Estimates, from a fitted model

For each compound: ML-estimated bandgap [eV]; ML-estimated volume modulus [GPa]; ML-estimated formation enthalpy per atom [eV/atom]; ML-estimated coefficient of linear thermal expansion [10⁻⁶/K]; ML-estimated Debye temperature [K]
Ce2Br5: 2.3 25 -2.24 22.4 161
Ba$_{0.5}$Sr$_{0.5}$Ta$_2$V$_2$O$_{11}$: 2.4 74 -2.88 4.6 352
Te0.98S0.02: 0.39 19 -0.02 27.8 150
Zr$_{0.84}$Cd$_{0.16}$O$_2$ (space group P4$_2$/nmc): 5.0 180 -3.49 9.4 488
YCuOS$_{0.5}$Se$_{0.5}$: 2.7 90 -2.26 13.9 324
Co$_6$Si$_6$O$_{24}$H$_{12}$: 4.2 74 -1.91 12.1 535
In$_{10}$Na$_2$Rb$_2$S$_{17}$: 2.5 36 -0.94 17.7 220
PdNdS$_3$: 1.2 90 -1.40 11.9 293
Al$_{0.1}$In$_{0.9}$Sb: 0.40 48 -0.16 5.6 210
Al$_{0.95}$Fe$_{0.05}$SeBr$_7$: 2.4 8 -0.67 30.3 115
Sn$_2$SbS$_{1.67}$Se$_{0.33}$Br$_3$: 1.9 21 -0.59 23.1 159
K2Ge3Se4: 1.8 18 -0.68 24.6 177
ZnTi$_2$V$_2$O$_{10}$ (space group P2$_1$/c): 2.4 110 -2.67 7.7 502
CI$_{3.25}$Br$_{0.75}$: 2.3 9 0.29 34.0 113
BiGdTeSO: 0.40 56 -1.68 14.7 194
K$_2$Ag$_3$Sb$_{0.9}$In$_{2.1}$S$_7$: 2.3 29 -0.68 17.9 196
Mg$_6$PS$_5$Cl (space group F$\bar{4}$3m): 3.6 62 -1.59 17.0 443
TlInTe3PdS2: 0.73 34 -0.35 14.5 164
KGe$_2$AsO$_6$: 4.5 48 -1.84 14.6 350
In0.36Al0.64As: 1.9 71 -0.49 5.1 318
Cr$_5$NaTe$_8$: 0.19 48 -0.45 13.1 197
KSmTl9B3Se11: 1.5 22 -0.56 19.8 125
Ag$_3$SbSe$_3$: 1.6 26 -0.18 17.1 116
Na$_{11}$V$_4$KO$_{16}$: 3.7 47 -2.32 23.3 411